Machine-learning estimates for possibly hypothetical materials

When a GaN channel with an a-La₀.₅Y₀.₅O₁.₂₉N₀.₁₄ dielectric is calculated with ML-r²SCAN with hybrid band edges (remark: a learned potential made the glass; this method failed a lab check), the electron barrier is 1.25 eV.
When a 1L-MoSe₂ channel with an a-Mg₀.₈Ba₀.₂O dielectric is calculated with ML-r²SCAN with hybrid band edges (remark: a learned potential made the glass; this method failed a lab check), the electron barrier is 3.00 eV.
We ran ML-r²SCAN with hybrid band edges on a Ge₇Sn channel with an a-Si₂Tb₂O₇ dielectric (remark: a learned potential made the glass; this method failed a lab check; 4f levels left out) and found that its electron barrier is 3.77 eV.
We ran ML-r²SCAN with hybrid band edges on a 4H-SiC channel with an a-Zr₀.₇Sc₀.₃O₁.₁₃N₀.₄₈ dielectric (remark: a learned potential made the glass; this method failed a lab check) and found that its electron barrier is -0.26 eV.
When amorphous Si0.7Y0.3O1.85 on GaN is calculated with ML-r²SCAN with hybrid band edges (remark: a learned potential made the glass; this method failed a lab check), the electron barrier is 3.28 eV.
We ran ML-r²SCAN with hybrid band edges on a SiGe channel with an a-Sm₀.₆Sc₀.₄O₁.₅ dielectric (remark: a learned potential made the glass; this method failed a lab check; 4f levels left out) and found that its electron barrier is 2.04 eV.
When amorphous Ta0.9Nb0.1O2.5 on Si is calculated with ML-r²SCAN with hybrid band edges (remark: a learned potential made the glass; this method failed a lab check), the electron barrier is 0.52 eV.
When a 4H-SiC channel with an a-P₀.₇Er₀.₃O₂.₂ dielectric is calculated with ML-r²SCAN with hybrid band edges (remark: a learned potential made the glass; this method failed a lab check; 4f levels left out), the electron barrier is 3.69 eV.
We ran ML-r²SCAN with hybrid band edges on amorphous Si0.8Ca0.2O1.8 on monolayer MoS2 (remark: a learned potential made the glass; this method failed a lab check) and found that its electron barrier is 2.96 eV.
When a 4H-SiC channel with an a-Sc₀.₇Zn₀.₃O₁.₃₅ dielectric is calculated with ML-r²SCAN with hybrid band edges (remark: a learned potential made the glass; this method failed a lab check), the electron barrier is 0.08 eV.
When amorphous ZnO on 4H-SiC is calculated with ML-r²SCAN with hybrid band edges (remark: a learned potential made the glass; this method failed a lab check), the electron barrier is -1.85 eV.
We ran ML-r²SCAN with hybrid band edges on a 1L-MoS₂ channel with an a-Ta₀.₈Hf₀.₂O₂.₄ dielectric (remark: a learned potential made the glass; this method failed a lab check) and found that its electron barrier is 1.28 eV.
When amorphous Dy0.6Hf0.4O1.7 on GaN is calculated with ML-r²SCAN with hybrid band edges (remark: a learned potential made the glass; this method failed a lab check; 4f levels left out), the electron barrier is 1.61 eV.
When a Ge channel with an a-Zr₀.₆Tb₀.₄S₁.₈ dielectric is calculated with ML-r²SCAN with hybrid band edges (remark: a learned potential made the glass; this method failed a lab check; 4f levels left out), the electron barrier is 1.37 eV.
When a Ge channel with an a-B₂Ti₂Se₇ dielectric is calculated with ML-r²SCAN with hybrid band edges (remark: a learned potential made the glass; this method failed a lab check), the electron barrier is 1.40 eV.
When a 1L-WSe₂ channel with an a-Tb₂Se₃ dielectric is calculated with ML-r²SCAN with hybrid band edges (remark: a learned potential made the glass; this method failed a lab check; 4f levels left out), the electron barrier is 1.17 eV.
We ran ML-r²SCAN with hybrid band edges on a GaN channel with an a-Sc₀.₆Zr₀.₄O₁.₅ dielectric (remark: a learned potential made the glass; this method failed a lab check) and found that its electron barrier is 1.49 eV.
We ran ML-r²SCAN with hybrid band edges on amorphous Sm0.8Si0.2O0.36N0.83 on 4H-SiC (remark: a learned potential made the glass; this method failed a lab check; 4f levels left out) and found that its electron barrier is -0.24 eV.
When a Si channel with an a-Al₀.₈Si₀.₂O₁.₆ dielectric is calculated with ML-r²SCAN with hybrid band edges (remark: a learned potential made the glass; this method failed a lab check), the electron barrier is 1.74 eV.
We ran ML-r²SCAN with hybrid band edges on amorphous La0.9Ta0.1O1.6 on GaN (remark: a learned potential made the glass; this method failed a lab check) and found that its electron barrier is 1.82 eV.
We ran ML-r²SCAN with hybrid band edges on a GaN channel with an a-Hf₀.₈Mg₀.₂O₁.₁P₀.₄₇ dielectric (remark: a learned potential made the glass; this method failed a lab check) and found that its electron barrier is 1.08 eV.
We ran ML-r²SCAN with hybrid band edges on a 4H-SiC channel with an a-Si₀.₆Ho₀.₄O₁.₈ dielectric (remark: a learned potential made the glass; this method failed a lab check; 4f levels left out) and found that its electron barrier is 1.83 eV.
We ran ML-r²SCAN with hybrid band edges on an InGaAs₂ channel with an a-Ge₀.₉Al₀.₁O₁.₉₅ dielectric (remark: a learned potential made the glass; this method failed a lab check) and found that its electron barrier is 1.82 eV.
We ran ML-r²SCAN with hybrid band edges on a 4H-SiC channel with an a-P₀.₇Sm₀.₃O₂.₂ dielectric (remark: a learned potential made the glass; this method failed a lab check; 4f levels left out) and found that its electron barrier is 3.69 eV.